Approximate values from a learned model for real and hypothetical materials

compound & functional & remark & electron barrier [eV] \\
\hline
ML bismuth selenide on an arsenic(01-12) electrode & ML-r2SCAN+rVV10 with HSE06 band edges & this method failed a lab check & -0.7 \\